Estimates from a network trained on simulations for real and hypothetical materials

crystal  method  remark  predicted optical band gap Eg from the Tauc plot [eV]
amorphous Bi75Si25 oxide  ML-r2SCAN with HSE06's shift  a learned potential made the glass; this method failed a lab check  3.52
amorphous hafnium yttrium titanium oxide (Hf0.57Y0.27Ti0.16O1.865)  ML-r2SCAN with HSE06's shift  a learned potential made the glass; this method failed a lab check  4.43
amorphous hafnium boron tungsten oxide (Hf0.62B0.25W0.13O2.005)  ML-r2SCAN with HSE06's shift  a learned potential made the glass; this method failed a lab check  4.32
amorphous Se-Sn-Ge (10 at.% Sn and 5 at.% Ge, balance Se)  ML-r2SCAN with HSE06's shift  a learned potential made the glass; this method failed a lab check  1.39
amorphous Ta54Bi28Ti18 oxide  ML-r2SCAN with HSE06's shift  a learned potential made the glass; this method failed a lab check  4.11
amorphous S-Se-Ge (34 at.% Se and 17 at.% Ge, balance S)  ML-r2SCAN with HSE06's shift  a learned potential made the glass; this method failed a lab check  2.04
amorphous Si25.2B9.6Al2.2O52.2N10.7  ML-r2SCAN with HSE06's shift  a learned potential made the glass; this method failed a lab check  5.99
amorphous Cr94Ge6 oxide  ML-r2SCAN with HSE06's shift  a learned potential made the glass; this method failed a lab check  3.70